Surrogate-model predictions

| Crystal | Space group | Case | Theory | Remark | Result |
|---|---|---|---|---|---|
| HfO2 | - | interstitially diffusing W in charge state +3, monoclinic | ML-r2SCAN | - | energy barrier for diffusion (excluding formation) 2.8 eV |
| alpha-Al2O3 | - | complex of a tin atom occupying an aluminum site and a F_i interstitial | ML-HSE06 | shallow levels aren't counted | 0/-2 thermodynamic level (from VBM) 6.14 eV |
| 4H-SiC | P63mc | Al_C-N_i complex | ML-HSE06 | - | pair binding energy at total charge -1 0.35 eV |